{"formula": "amorphous Na0.73H0.27 (density 2.096 g/cm³)", "xc": "ML-r2SCAN+rVV10", "remark": "a learned potential made the glass", "Young's modulus E [GPa]": 28.8}
{"formula": "amorphous Ge87Zn13 oxide", "xc": "ML-r2SCAN+rVV10", "remark": "a learned potential made the glass", "Young's modulus E [GPa]": 47.3}
{"formula": "amorphous N0.46Ta0.45O0.09 (density 2.878 g/cm³)", "xc": "ML-r2SCAN+rVV10", "remark": "a learned potential made the glass", "Young's modulus E [GPa]": 302}
{"formula": "amorphous In8Si5S87", "xc": "ML-r2SCAN+rVV10", "remark": "a learned potential made the glass", "Young's modulus E [GPa]": 13.2}
{"formula": "amorphous La0.67Hf0.24Zr0.09O1.67", "xc": "ML-r2SCAN+rVV10", "remark": "a learned potential made the glass", "Young's modulus E [GPa]": 94}
{"formula": "amorphous Bi65Si26Al9 oxide", "xc": "ML-r2SCAN+rVV10", "remark": "a learned potential made the glass", "Young's modulus E [GPa]": 54}
{"formula": "amorphous Si0.75K0.16Y0.09O1.72", "xc": "ML-r2SCAN+rVV10", "remark": "a learned potential made the glass", "Young's modulus E [GPa]": 53}
{"formula": "amorphous Al67Si18Ca15 oxide", "xc": "ML-r2SCAN+rVV10", "remark": "a learned potential made the glass", "Young's modulus E [GPa]": 111}